Predictions of a model fitted to DFT for known or invented materials (not simulated directly):

formula	symmetry	functional	lowest plasma frequency [eV]
Ca3Sc16In15Cu2	P63/mmc	ML-r²SCAN	1.4
Si6W5Au5Se3	Cmcm, orthorhombic	ML-r²SCAN	1.2